Q: What does ML-r²SCAN give for Ti/La site exchange in lanthanum titanium oxide La2Ti2O7 in Fd-3m, no. 227 (charge: 0)?
A: The energy cost of swapping two nearby atoms is 2.6 eV.